Compound & Symmetry & Functional & Predicted band gap including spin-orbit coupling [eV] \\
\hline
Y2Ni3Sn3 & Pmmm & ML-DFT-r2SCAN & 0.00 \\